Within ML-r2SCAN with HSE06 band edges, Ti on O's site in Ag2BeTiO4 (I-4) (remark: further charges may be stable) is found to have a (0/-1) thermodynamic transition level above the valence band edge of 2.44 eV. A vacancy on the hydrogen sublattice in C10H14Li2I2N4Se2 (P21/c, #14) was studied in ML-r2SCAN+rVV10 with HSE06 band edges (remark: further charges may be stable), where its (0/-1) thermodynamic transition level above the valence band edge equals 1.99 eV. Within ML-HSE06 hybrid DFT, chlorine replacing oxygen in zinc(II) carbonate (R-3c, #167) (remark: further charges may be stable) is found to have a (0/-1) thermodynamic transition level above the valence band edge of 4.38 eV. Within ML-r2SCAN with HSE06 band edges, a praseodymium self-interstitial in dipraseodymium trioxide (P-3m1, #164) (remark: further charges may be stable; 4f levels left out) is found to have a (0/-1) thermodynamic transition level above the valence band edge of 4.88 eV. Phosphorus replacing oxygen in C6H3Cl2OTl (P21/c, #14) was studied in ML-r2SCAN+rVV10 with HSE06 band edges (remark: further charges may be stable), where its (0/-1) thermodynamic transition level above the valence band edge equals 2.01 eV. Gadolinium replacing sodium in Na3Ca3GaP4 (P63mc, #186) was studied in ML-DD-RSH-CAM (remark: further charges may be stable; 4f levels left out), where its (0/-1) thermodynamic transition level above the valence band edge equals 1.90 eV. Within ML-r2SCAN+rVV10 with HSE06 band edges, a vacancy on the lithium sublattice in dilithium selenide (Fm-3m, #225) (remark: further charges may be stable) is found to have a (0/-1) thermodynamic transition level above the valence band edge of 0.80 eV. Within ML-r2SCAN with HSE06 band edges, interstitial As in GaAs (F-43m) (remark: further charges may be stable) is found to have a (0/-1) thermodynamic transition level above the valence band edge of 0.95 eV. Within ML-r2SCAN with HSE06 band edges, antisite iron on the lanthanum sublattice in lanthanum iron oxide (Cmcm, #63) (remark: further charges may be stable) is found to have a (0/-1) thermodynamic transition level above the valence band edge of 2.38 eV. Within ML-r2SCAN+rVV10 with HSE06 band edges, carbon replacing sulfur in copper tungsten sulfide (I-42m, #121) (remark: further charges may be stable) is found to have a (0/-1) thermodynamic transition level above the valence band edge of 1.40 eV. Within ML-r2SCAN+rVV10 with HSE06 band edges, nitrogen replacing selenium in Sr2Ge2Se5 (P21/c, #14) (remark: further charges may be stable) is found to have a (0/-1) thermodynamic transition level above the valence band edge of 0.56 eV. Nitrogen replacing sulfur in La2Cu2O2TeS (P4mm, #99) was studied in ML-r2SCAN with HSE06 band edges (remark: further charges may be stable), where its (0/-1) thermodynamic transition level above the valence band edge equals 0.41 eV. Within ML-HSE06 hybrid DFT, N on O's site in LiCuO (I4/mmm) (remark: further charges may be stable) is found to have a (0/-1) thermodynamic transition level above the valence band edge of 0.88 eV. Lithium replacing zinc in BaLa2ZnO5 (I4/mcm, #140) was studied in ML-r2SCAN with HSE06 band edges (remark: further charges may be stable), where its (0/-1) thermodynamic transition level above the valence band edge equals 0.61 eV. Within ML-r2SCAN with HSE06 band edges, Mn on O's site in Ca2BaWO6 (P21/c) (remark: further charges may be stable) is found to have a (0/-1) thermodynamic transition level above the valence band edge of 3.71 eV. Copper replacing zinc in rubidium tetrafluorozincate (Pnma, #62) was studied in ML-DD-RSH-CAM (remark: further charges may be stable), where its (0/-1) thermodynamic transition level above the valence band edge equals 7.90 eV. N on O's site in Pb2(BO3)Br (P321) was studied in ML-HSE06 hybrid DFT (remark: further charges may be stable), where its (0/-1) thermodynamic transition level above the valence band edge equals 1.53 eV. Bromine replacing oxygen in C16H12K2O6 (P21/c, #14) was studied in ML-r2SCAN+rVV10 with HSE06 band edges (remark: further charges may be stable), where its (0/-1) thermodynamic transition level above the valence band edge equals 4.62 eV. Carbon replacing bismuth in Ca2BiF (P21/c, #14) was studied in ML-HSE06 hybrid DFT (remark: further charges may be stable), where its (0/-1) thermodynamic transition level above the valence band edge equals 0.46 eV. Vanadium replacing niobium in K3NbSe4 (Pnma, #62) was studied in ML-HSE06 hybrid DFT (remark: further charges may be stable), where its (0/-1) thermodynamic transition level above the valence band edge equals 1.81 eV. Within ML-r2SCAN+rVV10 with HSE06 band edges, a vacancy on the sulfur sublattice in Ba2CuInS4 (P-4m2, #115) (remark: further charges may be stable) is found to have a (0/-1) thermodynamic transition level above the valence band edge of 1.86 eV. Nitrogen replacing oxygen in layered lithium niobite was studied in ML-r2SCAN with HSE06 band edges (remark: further charges may be stable), where its (0/-1) thermodynamic transition level above the valence band edge equals 0.11 eV. Within ML-HSE06 hybrid DFT, magnesium replacing gallium in ordered Ga0.5Al0.5As (R3m, #160) (remark: further charges may be stable) is found to have a (0/-1) thermodynamic transition level above the valence band edge of 0.03 eV. Antisite germanium on the phosphorus sublattice in CaGeP2 (I-42d, #122) was studied in ML-HSE06 hybrid DFT (remark: further charges may be stable), where its (0/-1) thermodynamic transition level above the valence band edge equals 0.68 eV.